Approximate values: calculated results with some random noise added.

For the Si_{In}–Zn_{Ga} complex in CuAu-I ordered GaInAs2 (an ordered alloy), the binding energy for neutral pair from neutral constituents (energy cost of separating the pair) expected from approximate hybrid DFT (HSE06) is about 0.59 eV.
The table lists the approximate hybrid DFT (HSE06) binding energy for neutral pair from neutral constituents (energy cost of separating the pair) for the Be_{In}–Mg_{In} complex in ZB indium phosphide as about 0.22 eV.
[approximate hybrid DFT (HSE06)] The binding energy for neutral pair from neutral constituents (energy cost of separating the pair) for Sc on the Si site next to vanadium on the Si site in 4H-silicon carbide is 1.44 eV.
The predicted binding energy for neutral pair from neutral constituents (energy cost of separating the pair) for Be on Ga's site next to Be on Ga's site in CuAu-I ordered InGaAs2 (P-4m2, an ordered alloy) (remark: Be_Ga–Be_Ga(-2) can rearrange into a lower defect), using approximate hybrid DFT (HSE06), is about -0.44 eV.
For the binding energy for neutral pair from neutral constituents (energy cost of separating the pair) for the Mg_{Hf}–Zr_{Hf} complex in monoclinic hafnium oxide (P21/c, no. 14), the approximate hybrid DFT (HSE06) value is 0.2 eV.
Our approximate hybrid DFT (HSE06) estimate of the binding energy for neutral pair from neutral constituents (energy cost of separating the pair) for the B_{C}–S_{C} complex in cubic diamond (carbon) is 5.51 eV.
Question: For the La_{Zr}–F_{i} complex in monoclinic zirconia (remark: the host may rearrange around La_Zr–F_i(0); the host may rearrange around F_i(0); F_i can rearrange into a lower defect), what is the binding energy for neutral pair from neutral constituents (energy cost of separating the pair) in approximate hybrid DFT (HSE06)? Answer: 2.73 eV.
In this work, the binding energy for neutral pair from neutral constituents (energy cost of separating the pair) for the Hf_{In}–Zn_{Ga} complex in monoclinic IGZO (InGaZnO4) (P2/m, no. 10, an ordered alloy) at the approximate hybrid DFT (HSE06) level is 2.39 eV.
Property: binding energy for neutral pair from neutral constituents (energy cost of separating the pair); system: C on O's site next to Ge on Al's site in alpha-Al2O3 (R-3c); approximate hybrid DFT (HSE06) value: about 4.02 eV.
If you need the binding energy for neutral pair from neutral constituents (energy cost of separating the pair) for the C_{Ga}–Ge_{Ga} complex in wurtzite gallium nitride, approximate hybrid DFT (HSE06) gives 0.2 eV.
The approximate hybrid DFT (HSE06) functional places the binding energy for neutral pair from neutral constituents (energy cost of separating the pair) for the Mg_{Si}–N_{O} complex in quartz (silica) (P3221, no. 154) (remark: Mg_Si–N_O can rearrange into a lower defect; the host may rearrange around Mg_Si(0)) at about 2.99 eV.
With the approximate hybrid DFT (HSE06) functional, the binding energy for neutral pair from neutral constituents (energy cost of separating the pair) for Re on Mo's site next to Se on S's site in 2H-MoS2 (P63/mmc) (remark: the donor level of Re_Mo is probably too deep) works out to 0.22 eV.
